ML-r²SCAN+rVV10 gives Pn-3m SiC2N4(100)/Fm-3m TaN(100), lattice match 2 a minimum distance across the interface d_min of 1.99 Å. ML-r²SCAN+rVV10 gives Fm-3m LaBi(100)/P3_121 Te(10-10) a minimum distance across the interface d_min of 3.04 Å.